# Machine-learning estimates for possibly hypothetical materials (not first-principles results)

ML-r2SCAN with HSE06's shift run on a-Hf0.71Zr0.14Si0.1Al0.05OxNy (N/(N+O) = 0.45) (remark: a learned potential made the glass; this method failed a lab check) finished: estimated Tauc gap = 3.40 eV
ML-DFT (r2SCAN) run on Ru3Be on amorphous ZrO2 with 4.5 O/nm² between them (remark: a learned potential made the glass) finished: unrelaxed work of separation = 2.85 J/m²
ML-DFT (r2SCAN) run on Nb6Hf21Ge2C9 in Amm2 finished: mean linear thermal expansion at 300 K = 6.2 ppm/K
ML-r2SCAN+rVV10 with HSE06 band edges run on R-3m Y2C(0001) on P-6m2 InSe(0001) (remark: this method failed a lab check) finished: electron barrier = 0.58 eV
ML-r2SCAN+rVV10 run on I4/mcm Ta2Ni(211) on Cmcm YBO3(100) (remark: this method failed a lab check) finished: work of separation = 1.95 J/m²
ML-r2SCAN on a learned potential's paths run on zinc difluoride in I4_1/amd, Zn vacancy hopping, ion charge: 2, path: the easiest finished: migration barrier = 0.55 eV
ML-r2SCAN+rVV10 run on a-Ta0.63Bi0.17Sr0.14Ti0.06O2.09 (remark: a learned potential made the glass) finished: density = 7.39 g/cm³
ML-DFT (r2SCAN) run on CaPt4Sb6 in C2/c, neutral Sb vacancy, Sb-rich finished: formation energy = 2.19 eV
ML-DFT (PBEsol) run on Ga2Ru3P in P4_132 finished: shear modulus = 74 GPa
ML-HSE06 with spin–orbit coupling run on In0.4375Ga0.5625As0.9375Sb0.0625/AlAsSb (31.25% Sb) heterostructure on InP(001) (remark: this method failed a lab check) finished: hole barrier from the first layer into the second = 0.21 eV
ML-DFT (r2SCAN) run on Mg4P2O in I4/mmm finished: bulk modulus = 88 GPa
ML-r2SCAN+rVV10 with HSE06 band edges run on IrO2(110) contact to monolayer MoSi2N4 (remark: this method failed a lab check) finished: electron barrier = 1.63 eV
ML-DFT (r2SCAN) run on Al4PS3Cl3 in R-3m finished: electronic permittivity by r2SCAN = 4.06
ML-r2SCAN+rVV10 run on cubic CsBr(110)/hexagonal Tb(0001) interface (remark: this method failed a lab check) finished: work of separation = 0.62 J/m²
ML-hybrid DFT (HSE06) run on Bi3LaSe6 in P2_1/m, Se antisite on the La site (remark: further charges may be stable) finished: transition level above valence band (+1/0) = 0.51 eV
ML-DFT (r2SCAN) run on SrLaP4Os4 in Pm finished: resistivity at 300 K = 68 μΩ cm